Estimates for ideal, clean interfaces

NbTe$_{4}$(110)/Fe(110) interface
functional: estimated r2SCAN+rVV10
separation work: 1.9 J/m2

P63/mmc Co(10-11) on I-42m Cu2CdGeTe4(110)
functional: estimated r2SCAN+rVV10
remark: this method failed a lab check: work of separation
separation work: 1.88 J/m2